A fitted model's guesses for materials that may not exist (not simulated directly).

monoclinic Nd$_{12}$Sc$_2$In$_4$Pt$_7$ in Cm, #8 by ML-r2SCAN -> intraband plasma frequency 1.70 eV
trigonal Ta$_2$TiTe$_4$Se$_2$ in P3m1, #156 by ML-r2SCAN+rVV10 -> intraband plasma frequency 1.73 eV
Hf2Mn3Ga in P63/mmc by ML-r2SCAN -> intraband plasma frequency 1.79 eV
Zr9Ge7 in I-42m by ML-r2SCAN, from the Fermi surface -> ⟨ω$_p$⟩ 2.15 eV
cubic Zr$_4$Os$_2$Pd in Fd$\bar{3}$m, #227 by ML-r2SCAN -> intraband plasma frequency 2.58 eV
monoclinic ZrMnCrGe$_6$ in Cm, #8 by ML-r2SCAN -> intraband plasma frequency 2.15 eV
orthorhombic CsY$_8$Ta$_4$CrFe$_2$ in Pmmm, #47 by ML-r2SCAN -> intraband plasma frequency 2.01 eV
monoclinic Fe$_{15}$AlB$_{32}$ in Cm, #8 by ML-r2SCAN -> intraband plasma frequency 1.58 eV
hexagonal Ti$_6$Ni$_4$Ir$_5$Rh$_3$Au$_2$ in P$\bar{6}$c2, #188 by ML-r2SCAN -> intraband plasma frequency 2.59 eV
tetragonal Zn$_7$Al$_2$DyO$_2$ in I4/mmm, #139 by ML-r2SCAN+rVV10 -> intraband plasma frequency 4.97 eV
hexagonal Zr$_4$ZnAlC$_2$ in P$\bar{6}$m2, #187 by ML-r2SCAN -> intraband plasma frequency 3.53 eV
orthorhombic LaMn$_4$Si$_2$ in Cmmm, #65 by ML-r2SCAN -> intraband plasma frequency 2.52 eV
monoclinic TcPd$_{15}$Rh$_2$ in C2/m, #12 by ML-r2SCAN -> intraband plasma frequency 4.01 eV
monoclinic BaCu$_2$Sb$_2$ in C2/m, #12 by ML-r2SCAN -> intraband plasma frequency 3.30 eV
orthorhombic LaRhSi$_2$ in Pnma, #62 by ML-r2SCAN, from the Fermi surface -> ⟨ω$_p$⟩ 2.15 eV
Ca3Cu3Ge3O14 in P321 by ML-r2SCAN -> intraband plasma frequency 0.59 eV
monoclinic La$_2$Rh$_4$GeP$_3$ in P2/m, #10 by ML-r2SCAN -> intraband plasma frequency 3.19 eV
orthorhombic La$_8$Al$_{18}$Zn$_7$Co$_4$ in Pmc2$_1$, #26 by ML-r2SCAN -> intraband plasma frequency 1.83 eV
CsMg5As3Pt5 in I4/mmm by ML-r2SCAN -> intraband plasma frequency 3.85 eV
tetragonal Hf$_2$Pd$_5$SnB$_2$ in P4/mbm, #127 by ML-r2SCAN -> intraband plasma frequency 3.65 eV
tetragonal Sm$_5$Ag$_{11}$In$_4$ in I4/m, #87 by ML-r2SCAN -> intraband plasma frequency 2.88 eV
Nb10Ga4Cu6B5 in P-1 by ML-r2SCAN, from the Fermi surface -> ⟨ω$_p$⟩ 2.31 eV
tetragonal K$_5$Li$_2$Te$_2$ in P4/nmm, #129 by ML-r2SCAN -> intraband plasma frequency 2.17 eV
tetragonal SrYbAs in I4/mmm, #139 by ML-r2SCAN+rVV10 -> intraband plasma frequency 0.76 eV
monoclinic Cu$_2$Au$_8$Sn in C2/m, #12 by ML-r2SCAN, from the Fermi surface -> ⟨ω$_p$⟩ 6.45 eV
tetragonal Ti$_2$VFe$_5$B$_2$ in P4/mbm, #127 by ML-r2SCAN -> intraband plasma frequency 2.27 eV
Tb2Mg2Au in C2/c by ML-r2SCAN -> intraband plasma frequency 2.64 eV
monoclinic Zn$_9$FeNi$_{16}$Au$_7$ in C2, #5 by ML-r2SCAN -> intraband plasma frequency 4.01 eV
monoclinic Tm$_2$Co$_2$Ge$_2$C in C2/m, #12 by ML-r2SCAN -> intraband plasma frequency 2.94 eV
ZnRhRu4 in F-43m by ML-r2SCAN -> intraband plasma frequency 5.54 eV
rhombohedral Zn$_4$GaCu$_3$Ir in R$\bar{3}$m, #166 by ML-r2SCAN -> intraband plasma frequency 6.22 eV
ScAu4Si in F-43m by ML-r2SCAN -> intraband plasma frequency 3.50 eV